Estimates for ideal, clean interfaces

Formula	Functional	Remark	Result
rhombohedral CuAlO2(01-12) covered by Ni(111)	estimated r2SCAN+rVV10	this method failed a lab check: work of separation	work of separation per unit area 1.51 J m⁻²
LaZn(110) covered by V(100)	estimated r2SCAN+rVV10	-	work of separation per unit area 2.57 J m⁻²
InGaO3(10-10) covered by MoSi2(101)	estimated r2SCAN+rVV10	this method failed a lab check: work of separation	work of separation per unit area 1.6 J m⁻²
hexagonal YSi2(11-20) covered by Ti3AlC(100)	estimated r2SCAN+rVV10	-	work of separation per unit area 2.8 J m⁻²
P63/mmc Ho(10-10) on Fm-3m K2Pt(111)	estimated r2SCAN+rVV10	this method failed a lab check: work of separation	work of separation per unit area 1.3 J m⁻²
V(110) deposited on Sb2O3(100) (valentinite type)	estimated r2SCAN+rVV10	this method failed a lab check: a work of adhesion's change between two substrates	interface separation energy 1.06 J m⁻²
Fm-3m Ir(111) on P42/mnm ZnSb2O6(101)	estimated r2SCAN+rVV10	this method failed a lab check: work of separation	work of separation per unit area 1.5 J m⁻²
Bi(0001) deposited on VSi2(0001) (C40 type)	estimated r2SCAN+rVV10	this method has passed no lab check, and failed one on pairs that react	interface separation energy 0.99 J m⁻²
cubic GaN(110) covered by CeO2(111)	estimated r2SCAN+rVV10	-	work of separation per unit area 1.36 J m⁻²
TlF3(010) covered by CoO(100)	estimated r2SCAN+rVV10	-	work of separation per unit area 1.46 J m⁻²
TiAl(101) covered by TiN(100)	estimated r2SCAN+rVV10	-	work of separation per unit area 1.96 J m⁻²
Pm-3m SrHg(110) on Pm-3m FeCo(110)	estimated r2SCAN+rVV10	-	work of separation per unit area 2.35 J m⁻²
MgSc2S4(100) covered by Bi2OS2(001)	estimated r2SCAN+rVV10	-	work of separation per unit area 0.55 J m⁻²
BaZrO3(100) covered by KDyS2(10-14)	estimated r2SCAN+rVV10	-	work of separation per unit area 1.45 J m⁻²
TiSi2(010) [Cmcm] covered by Er(0001)	estimated r2SCAN+rVV10	-	work of separation per unit area 3.68 J m⁻²
ZnO(10-10) covered by Fe2O3(10-11)	estimated r2SCAN+rVV10	-	work of separation per unit area 1.43 J m⁻²
KErS2(0001) covered by MgO2H2(0001)	estimated r2SCAN+rVV10	-	work of separation per unit area 0.3 J m⁻²
AlAs(110) covered by NbSe3(001)	estimated r2SCAN+rVV10	this method failed a lab check: work of separation	work of separation per unit area 0.51 J m⁻²
FeSe2(001) covered by SiO2(101) [P41212]	estimated r2SCAN+rVV10	-	work of separation per unit area 1.27 J m⁻²
Pm-3m MgPd(100) on R-3m KLaS2(0001)	estimated r2SCAN+rVV10	this method failed a lab check: work of separation	work of separation per unit area 0.36 J m⁻²
BAs(110) covered by BaZnF4(010)	estimated r2SCAN+rVV10	-	work of separation per unit area 0.35 J m⁻²
AlP(110) covered by TiH2(112)	estimated r2SCAN+rVV10	this method failed a lab check: work of separation	work of separation per unit area 1.31 J m⁻²
Sr3As4(110) covered by NbO(100)	estimated r2SCAN+rVV10	this method failed a lab check: work of separation	work of separation per unit area 1.89 J m⁻²
Ni2In3(0001) covered by Nb3Te(111)	estimated r2SCAN+rVV10	-	work of separation per unit area 3.35 J m⁻²